Estimated by a model fitted to DFT

Within ML-r2SCAN+rVV10, R-3m CdCN2(01-12) on Pm-3m K3AuO(110) is found to have a work of interfacial separation of 0.43 J m-2.